Surrogate-model predictions

With ML-r2SCAN+rVV10, we obtain for Fm-3m PrH2(110) on P21/m Nb2Se3(10-1) a work of separation of 1.31 J/m². With ML-r2SCAN+rVV10, we obtain for tungsten carbide (11-20) grown on NbIr(100) a work of separation of 5.44 J/m². With ML-r2SCAN+rVV10, we obtain for Cr5B3(112) grown on yttrium dihydride (111) a work of separation of 2.74 J/m². Calculations on Fm-3m LaTe(100) on P-3m1 MgCl2(0001) with ML-r2SCAN+rVV10 (remark: this method failed a lab check: work of separation) yield a work of separation of 0.23 J/m². With ML-r2SCAN+rVV10, we obtain for Pm-3m ScRh3(100) on P-6m2 NbN(10-11) a work of separation of 4.61 J/m². With ML-r2SCAN+rVV10, we obtain for lanthanum rhodate (001) grown on ilmenite-type calcium stannate (10-14) a work of separation of 2.08 J/m². Calculations on scandium(0001) on top of tantalum pentoxide (110) (B-type pentoxide type) with ML-r2SCAN+rVV10 (remark: this method failed a lab check: a work of adhesion's change between two substrates) yield a work of separation of 2.75 J/m². Calculations on Nb6C5(11-1) grown on rhenium(0001) with ML-r2SCAN+rVV10 yield a work of separation of 4.06 J/m².